Pt3SrO4 in Pm-3n | ML-hybrid DFT (HSE06) | estimated bandgap 0.0 eV
V4CdS8 in F-43m | ML-DFT (r2SCAN) | ΔEf -1.1 eV/atom
Ta2YK3O8 in P-3m1 | ML-r2SCAN+U, with HSE06's ε∞ | static dielectric constant 12
Ba3Mn2NbO9 in C2/m | ML-r2SCAN+U | shear elastic modulus 92 GPa
HfBa2Ge8Te2S11 in P-1, (103) face, from the bulk band edges | ML-hybrid DFT (HSE06) | VBM depth below vacuum 5.3 eV
SnAl2ZnAs4 in Pmn2_1 | ML-DFT (r2SCAN) | incompressibility 69 GPa
CuK2OF5 in P-1 | ML-r2SCAN+U (remark: without LO-TO splitting) | highest optical phonon frequency at Γ 1257 cm-1
GaScSeO6 in P-31c, temp. 300 K | ML-DFT (r2SCAN) | isotope-pure lattice thermal conductivity (LTC) 11 W/(m·K)
Sn3MgBr8 in R-3m | ML-r2SCAN+rVV10 | me* 0.5 m_0
BaSe(100) on an InP(100) substrate | ML-r2SCAN+rVV10 (remark: this method failed a lab check) | ideal work of separation 0.7 J/m2
RuB2(110) covered by Cr(110) | ML-r2SCAN+rVV10 (remark: this method failed a lab check) | ideal work of separation 4.6 J/m2
ScNiGa2 on GaN(000-1) | ML-DFT (r2SCAN) | interfacial energy σ 0.4 J/m2